Predictions of a model fitted to DFT for known or invented materials (not simulated directly)

amorphous Ge0.32Sb0.2Te0.15S0.33 by ML-r2SCAN+rVV10 (remark: a learned potential made the glass) => density 4.6 g/cm³
CaAs2Se4 (No. 7) by ML-r2SCAN+rVV10 (remark: without LO-TO splitting) => highest zone-center phonon 279 cm⁻¹